Approximate values from a learned model for known or invented materials:

When amorphous lanthanum titanium strontium oxide (La<sub>0.71</sub>Ti<sub>0.17</sub>Sr<sub>0.12</sub>O<sub>1.525</sub>) is calculated with ML-r2SCAN (remark: a learned potential made the glass), the static relative permittivity is 23.7.